Estimates for ideal, clean interfaces

surrogate r2SCAN+rVV10 run on P6/mmm ZrB2(11-20) on Cmcm InVO4(011) (remark: this method failed a lab check: work of separation) finished: work of interfacial separation = 2.21 J m⁻²
surrogate r2SCAN+rVV10 run on tetragonal PbTiO₃(210) on a GaAs(110) substrate finished: work of interfacial separation = 0.7 J m⁻²